# Output of a DFT surrogate (not calculations)

tetragonal InTaN(111) surface (No. 129) by ML-DFT (PBEsol) -> E_vac − E_F 3.93 eV
orthorhombic Au2(SeO3)2(SeO4) (No. 36) by ML-r2SCAN and r2SCAN+rVV10 -> ε_s 7.6
triclinic TlAl7Te16O44 (No. 1) by ML-r2SCAN meta-GGA -> shear modulus G 38.1 GPa
CaHfO3–CaSnO3 heterointerface on NdScO3(001) by an ML model of a dielectric-dependent hybrid + SOC (remark: this method failed a lab check) -> conduction band offset of CaSnO3 with respect to CaHfO3 -2.30 eV
triclinic Co2Ti3V(PO4)6 (No. 1) by ML-r2SCAN+U -> shear modulus G 55 GPa
rhombohedral Ca4PdO6 (No. 167) by ML-HSE06 hybrid DFT -> predicted E_gap 3.55 eV
crystalline Ag3Tc deposited on amorphous HfSiO4 by ML-r2SCAN meta-GGA (remark: a learned potential made the glass; this method failed a lab check) -> effective work function of the metal on the dielectric 4.42 eV
GdPd4P3 (P4/mmm), (102) surface by ML-r2SCAN meta-GGA -> CH3 adsorption energy using the regularized-restored SCAN (r²SCAN) functional 0.58 eV